Learned estimates of DFT results.

ML-r2SCAN+U gives monoclinic BeLaMnNbO₆ (space group Pc) a distance to the next valence band of its spin of 0.000 eV.